Estimates, from a fitted model

Each compound, then its ML-estimated volume per atom [Å³]
Br4ClHg2Rb = 33.0
ordered Na0.5Cs1.5NbO3F = 18.93
RbYS2O6 = 16.23
RbBiSnO4 = 17.02
Li2CoGeO4 = 10.87
C6H6B2O3F4 (space group P2_1) = 10.54
Sb2CdP6O21 = 13.12
CaSrZnAs2 (space group Cmc2_1) = 25.0
GaTa2NO5 = 11.10
KH3BrN (space group P2_1/m) = 16.14
CaCrSO6 = 11.90
TmAl3Pb2O8 = 14.83
CdC5SN6H5I = 14.47
Na6TaBH6O2 = 12.69
Pr2TiTeO4 (space group P2_1/c) = 16.89
Li2Eu = 29.9